# Approximate values from a learned model (not first-principles results)

Calculations on a film of Pd(111) on TaN-ended Ta$_2$N($\bar{1}$2$\bar{1}$1) with ML-r2SCAN+rVV10 (remark: this method failed a lab check) yield a work of separation of 4.59 J/m².
With ML-r2SCAN, we obtain for SiCo$_2$Rh$_2$O$_8$ in Imm2 a formation energy of -1.47 eV/atom.
With ML-r2SCAN+rVV10 with HSE06 band edges, we obtain for the cubic CdSe(110)/stannite Cu$_2$HgSnS$_4$(001) interface a valence offset (film less substrate) of -0.63 eV.
Calculations on the junction between Hg$_{0.25}$Zn$_{0.75}$Se$_{0.625}$Te$_{0.375}$ and Al$_{0.5625}$Ga$_{0.4375}$As$_{0.125}$Sb$_{0.875}$, pseudomorphic on InAs(001) with ML-HSE06 with spin–orbit coupling (remark: this method failed a lab check) yield a hole barrier from the first layer into the second of -0.54 eV.
Calculations on platinum sulfide (PtS$_2$) in Aea2 with ML-r2SCAN and r2SCAN+rVV10 yield a static dielectric constant of 11.7.
Calculations on the (10-10) surface of NiZn5 in P-62m with ML-r2SCAN+rVV10 yield a work function of 4.42 eV.
Calculations on holmium thallium carbide (Ho$_6$Tl$_2$C) in Fm$\bar{3}$m with ML-LDA yield a shear modulus of 44.1 GPa.
With ML-r2SCAN, we obtain for a (011)-oriented surface of Hg$_2$Mg$_2$Ag$_2$Sc$_3$LiS$_{10}$ in C222 an ionization energy of 5.77 eV.
Calculations on a vanadium dopant on a Si site in ZnRb$_3$CsSi$_2$S$_7$ in Pnma with ML-r2SCAN with HSE06 band edges (remark: further charges may be stable) yield a transition level above valence band (0/-1) of 2.66 eV.
With ML-r2SCAN+rVV10, we obtain for PbF$_2$(111)/Ti$_2$AlN(0001), fit 2 (remark: this method failed a lab check) a work of separation of 2.96 J/m².
Calculations on amorphous Ge-Se-Si (40 at.% Se and 20 at.% Si, balance Ge) with ML-r2SCAN+D3 (remark: a learned potential made the glass) yield a formation energy of -0.09 eV/atom.
Calculations on a (111)-oriented surface of Sc-Nd compound ScNd$_3$ in Pm$\bar{3}$m with an ML model of the study of adsorption in HSE06+D4 (starting from r2SCAN+rVV10's structures) yield an adsorption energy of O by HSE06+D4 of -3.43 eV.
With ML-r2SCAN, we obtain for calcium gold antimonide (Ca$_4$AuSb$_3$) in Pnma (remark: without LO-TO splitting) a highest zone-center phonon frequency of 212 cm-1.
Calculations on TaLa$_4$Sr$_8$Sb$_3$O$_{24}$ in P4/nmm with ML-r2SCAN yield a mean electron effective mass of 0.68 m_e.
With ML-HSE06, we obtain for cobalt tantalum rhenium oxide (CoTaRe$_2$O$_5$) in Pm an estimated band gap of 0.04 eV.
Calculations on β-Pt$_2$Si with ML-revTPSS yield a formation energy of -0.63 eV/atom.
Calculations on amorphous As22Si17Te46Se15 with ML-r2SCAN+D3 (remark: a learned potential made the glass) yield a formation energy of 0.00 eV/atom.
With ML-r2SCAN, we obtain for KVO$_2$(SeO$_4$)·H$_2$O in P2$_1$/c a mean lattice thermal conductivity with one isotope of each element at 300 K by the Boltzmann equation in r2SCAN of 1.19 W/(m K).
With ML-r2SCAN+rVV10, we obtain for a (001)-oriented surface of CdSiAs$_2$ in Pna2$_1$ a surface energy of 0.75 J/m2.
Calculations on the junction between Si$_{0.75}$Ge$_{0.125}$Sn$_{0.125}$ and Si$_{1-x}$Ge$_x$ (x = 0.71875), pseudomorphic on Si$_{0.59375}$Ge$_{0.40625}$(001) with ML-HSE06 with spin–orbit coupling (remark: this method failed a lab check) yield an electron barrier from the first layer into the second of 0.24 eV.
Calculations on a (100)-oriented surface of W$_4$AgCu$_3$K$_4$S$_{16}$ in I$\bar{4}$ (from the bulk band edges) with ML-HSE06 yield an ionization energy of 5.79 eV.
Calculations on NdLiGe$_2$O$_6$ in Pmc2$_1$ with ML-r2SCAN yield a static dielectric constant of 14.7.
With ML-r2SCAN+rVV10, from the Fermi surface, we obtain for NbTa$_2$MgBa$_2$Se$_9$ in P6$_3$/mmc a mean plasma frequency of 1.40 eV.
With ML-r2SCAN, we obtain for the Sc-Ir compound Sc$_3$Ir in Pnma a plasma frequency of 1.71 eV.
Calculations on Cu$_8$Zn$_8$ScLu$_7$As$_{14}$P$_2$ in Cm with ML-r2SCAN yield a shear modulus of 46.0 GPa.
With ML-r2SCAN+rVV10, we obtain for amorphous Se$_{0.46}$S$_{0.42}$Sn$_{0.12}$ (remark: a learned potential made the glass) a formation energy of -0.02 eV/atom.
With ML-r2SCAN with HSE06 band edges, we obtain for ScRu deposited on GaAs(001) (remark: this method failed a lab check) an electron barrier of 0.40 eV.
Calculations on the (021) surface of BaPtIn4 in Cmcm with ML-r2SCAN yield a work function of 2.99 eV.
With ML-r2SCAN, we obtain for Gd2OS2 in P21/c (at 300 K) an isotopically pure lattice thermal conductivity of 3.6 W/(m K).
With ML-r2SCAN, we obtain for gadolinium scandium oxide (GdScO$_3$) in Imma a mean electron effective mass of 4.1 m_e.
Calculations on a neutral Se vacancy in Ba4Si2Te5Se3 in P1 (Se-rich) with ML-r2SCAN+rVV10 yield a formation energy of 2.48 eV.
With ML-r2SCAN+U, we obtain for titanium gallium nickel oxide (Ti$_9$Ga$_4$Ni$_3$O$_{24}$) in P$\bar{3}$m1 a formation energy of -2.70 eV/atom.